All results below come from a machine-learned surrogate that estimates what the named method would give; none is a calculation or measurement. Some random noise has been added.

Surrogate r2SCAN best-site segregation energy for one bismuth atom in place of a host Si atom at the Si (111) face beneath a layer of NbAl3 (remark: an idealized interface): -1.28 eV.
The predicted Eb for neutral defects (positive if bound) for a pair made of a chlorine-on-oxygen substitution and a sulfur interstitial defect in cuprite cuprous oxide, using surrogate HSE06, is about 2.6 eV.
Applied to bismuth at a substitutional site complexed with oxygen in an interstitial position in diamond cubic elemental silicon, surrogate HSE06 gives the binding energy of the complex (neutral defects, > 0 is attractive) as about 0.5 eV.
Q: What is the surrogate HSE06 Eb for neutral pair from neutral constituents (energy released on pairing) for a Mo–Ni defect pair (Mo_i–Ni_i) in InP? A: 0.91 eV.
Surrogate r2SCAN+rVV10 | Ru (0001) bonded to δ-MoN-type MoN (10-10) with oxygen at 6.2 atoms per nm² in between (remark: this method has passed no lab check, and failed one on pairs that react) | relaxed film-substrate work of separation | about 0.9 J/m2
For the Br–Re complex (Br(Si)–Re(Si)) in Si, the surrogate HSE06 association energy (energy cost of separating the pair) for neutral defects is 1.7 eV.
For the work of separation for the Ag (111)/rock salt-type VN (001) stack with 1.3e15 atoms/cm² of oxygen between the layers (remark: this method has passed no lab check, and failed one on pairs that react), the surrogate r2SCAN+rVV10 value is about 1.5 J/m2.
